Machine-learning estimates, not calculations

{"compound": "cubic TaC (100)/tetragonal CuAu (101) interface", "method": "ML-r2SCAN+rVV10", "work of separation [J/m²]": 2.1}